| Crystal | Symmetry | System | Method | Remark | Result |
|---|---|---|---|---|---|
| ML MoS₂ contacted by Ti(112̄0) | - | - | ML-r²SCAN+rVV10 with HSE06 band edges | this method failed a lab check | n-SBH 1.14 eV |
| Pd(111) on MgSiN2(100) (β-NaFeO2 structure) | - | - | ML-r²SCAN+rVV10 with HSE06 band edges | - | n-SBH 3.62 eV |
| amorphous B56Y18Si17Zn9 oxide | - | - | ML-r²SCAN+rVV10 | a learned potential made the glass | elastic modulus (E) 65 GPa |
| V5MoFe2 | I4/mmm | - | ML-r²SCAN | - | estimated band gap 0.00 eV |
| Ru10H16O10Zn | P-1 | - | ML-r²SCAN+rVV10 | - | K0 93 GPa |
| DyAuPb | P-62m | - | ML-r²SCAN | without LO-TO splitting | highest-frequency Γ mode without LO–TO splitting 136 cm-1 |
| BaMg3Ge2 | Pnma | (101) surface | ML-BEEF-vdW, on RPBE's structures | - | E_ads of OH (BEEF-vdW) -1.91 eV |
| Ag(111)/YOF(0001) | - | - | ML-r²SCAN+rVV10 | this method failed a lab check | work of separation 0.44 J m⁻² |